Surrogate-model predictions

zinc-blende AlAs (F-43m), Si on Al's site next to interstitial Li by surrogate HSE06 → binding energy of the neutral pair 0.09 eV
monoclinic HfO2, substitutional Lu on the Hf site with substitutional As on the O site as its nearest neighbour by ML-estimated HSE06 → equilibrium binding energy at mid-gap -0.22 eV